These calculated values have been blurred a little, so none is exact.

When substitutional In on Si site 1 (3 Ge and 1 Si neighbors) in layer 2 of the a-Ti0.50(Si,Ge)0.50/Si0.5Ge0.5 interface (sample 10) is treated with approximate HSE06 + SOC, the impurity segregation energy from the bulk is about -0.89 eV.
With the approximate HSE06 + SOC functional, the impurity segregation energy from the bulk for B for Ge in plane 2 (site 2, with 2 Ge and 2 Si as neighbours) at a contact of amorphous Ti0.62(Si,Ge)0.38 on Si0.5Ge0.5, sample 1 works out to -0.21 eV.
The approximate HSE06 (VASP, unrelaxed) number for the impurity segregation energy from the bulk of B for Si in plane 4 (site 2, with 4 Si as neighbours) at a contact of amorphous Ti0.50Si0.50 on Si, sample 5 is about -0.85 eV.
Method: approximate r2SCAN (VASP, relaxed, k points: 4); property: impurity segregation energy from the bulk; structure: silicon contacted by amorphous Ti0.33Si0.67 (sample 1) with As in place of Si at site 1 of plane 3 (4 neighboring Si atoms); value: -0.56 eV.
Next is Se_Ge at the a-Ti0.33(Si,Ge)0.67/Si0.5Ge0.5 contact (plane 5, site 3, 1 Ge + 3 Si neighbours, sample 4), where approximate r2SCAN (Ansatz, on VASP's structure, k points: 4) puts the impurity segregation energy from the bulk at about -0.07 eV.
We consider P-doped a-Ti0.50(Si,Ge)0.50/Si0.5Ge0.5 contact sample 6 (dopant on Si site 3, layer 1, coordination: 4 Ti + 2 Si), for which the approximate r2SCAN (VASP, unrelaxed, k points: 4) impurity segregation energy from the bulk is about -1.5 eV.
Our approximate HSE06 + SOC estimate of the impurity segregation energy from the bulk for Sn for Si in plane 4 (site 1, with 4 Si as neighbours) at a contact of amorphous Mo0.33Si0.67 on Si, sample 2 is -0.1 eV.
Estimated impurity segregation energy from the bulk for silicon contacted by amorphous Ti0.33Si0.67 (sample 2) with As in place of Si at site 1 of plane 2 (4 neighboring Si atoms) (approximate HSE06 + SOC): about -0.89 eV.
This section concerns substitutional P on Si site 1 (4 Si neighbors) in layer 2 of the a-Ti0.50(Si,Ge)0.50/Si0.5Ge0.5 contact (sample 3), whose impurity segregation energy from the bulk in approximate r2SCAN (Ansatz, on VASP's structure) is -0.65 eV.
In approximate HSE06 (Ansatz, unrelaxed), the impurity segregation energy from the bulk associated with Sb for Si in plane 1 (site 1, with 3 Ti, 2 Ge and 1 Si as neighbours) at a contact of amorphous Ti0.62(Si,Ge)0.38 on Si0.5Ge0.5, sample 3 is -1.6 eV.
